Machine-learning estimates, not calculations

1. GaSb(110) covered by KBr(100): ML-estimated r2SCAN+rVV10 work of interfacial separation 0.17 J m⁻²
2. C2/m NbTe2(20-1) on I41md TaP(001): ML-estimated r2SCAN+rVV10 work of interfacial separation 2.43 J m⁻²
3. NiO(100) covered by hexagonal YSi$_{2}$(10$\bar{1}$0): ML-estimated r2SCAN+rVV10 (remark: this method failed a lab check: work of separation) work of interfacial separation 1.14 J m⁻²
4. ZrSiO$_{4}$(110) covered by LaNbO$_{4}$(010): ML-estimated r2SCAN+rVV10 work of interfacial separation 0.7 J m⁻²